Estimates, from a fitted model

Keep in mind that the ML-estimated coefficient of thermal expansion of Al0.1Ti0.9RhF6.5 (aluminum titanium rhodium fluoride) is 22.3 10⁻⁶/K.
Keep in mind that the ML-estimated coefficient of thermal expansion of Ti0.81Nb0.19 (Cmcm) is 11.0 10⁻⁶/K.